Estimates for ideal, clean interfaces

According to estimated r²SCAN+rVV10, F-43m YPtSb(110) on Pbcn AlTaO4(010) has an interfacial work of separation of 1.2 J m-2.
According to estimated r²SCAN+rVV10, P42/mnm ZnSb2O6(100) on Fm-3m RbCl(100) has an interfacial work of separation of 0.41 J m-2.